# Machine-learning estimates for real and hypothetical materials (not simulated directly)

We ran ML-r²SCAN on amorphous Si62Fe38 oxynitride with 13% N (remark: a learned potential made the glass) and found that its static relative permittivity is 6.80.

When amorphous Al$_{0.73}$Hf$_{0.17}$Zr$_{0.05}$Y$_{0.05}$O$_{1.61}$ is calculated with ML-r²SCAN (remark: a learned potential made the glass), the static relative permittivity is 11.6.

When amorphous Zn49In44Ga7 oxide is calculated with ML-r²SCAN (remark: a learned potential made the glass), the static relative permittivity is 14.4.

We ran ML-r²SCAN on amorphous Sc$_{0.83}$Ge$_{0.12}$B$_{0.05}$O$_{1.56}$ (remark: a learned potential made the glass) and found that its static relative permittivity is 17.5.

When amorphous Se74Hf26 oxide is calculated with ML-r²SCAN (remark: a learned potential made the glass), the static relative permittivity is 10.1.

We ran ML-r²SCAN on amorphous Si51B32Al17 oxynitride with 15% N (remark: a learned potential made the glass) and found that its static relative permittivity is 4.60.

We ran ML-r²SCAN on amorphous In$_{0.33}$Ge$_{0.32}$Se$_{0.35}$ (remark: a learned potential made the glass) and found that its static relative permittivity is 26.4.

When amorphous Ta37Zr25C22Nb16 oxide is calculated with ML-r²SCAN (remark: a learned potential made the glass), the static relative permittivity is 16.6.